# Predictions of a model fitted to DFT for possibly hypothetical materials

Task: estimate the ML-r²SCAN result for ScGeAu (Cmce).
Answer: hyperbolic bandwidth 0.000 eV

Q: What does ML-r²SCAN give for YPt7Sb2Ge2 (I4/mmm)?
A: The hyperbolic bandwidth is 0.000 eV.

Q: What does ML-r²SCAN give for ZnAu6Ca5 (Immm)?
A: The hyperbolic bandwidth is 0.000 eV.

Task: estimate the ML-r²SCAN result for AlV (Cmcm).
Answer: hyperbolic bandwidth 0.000 eV

Q: What does ML-r²SCAN give for Pd3ReNb2Mn2Zr4 (R3m)?
A: The hyperbolic bandwidth is 0.000 eV.

Q: What does ML-r²SCAN give for Fe2Ga2AlMg3 (P-62m)?
A: The hyperbolic bandwidth is 0.000 eV.

Q: What does ML-r²SCAN give for Pd6Hg2GeTe (P-3m1)?
A: The hyperbolic bandwidth is 0.000 eV.

Q: What does ML-r²SCAN give for Al4Co5P2 (P-3m1)?
A: The hyperbolic bandwidth is 0.000 eV.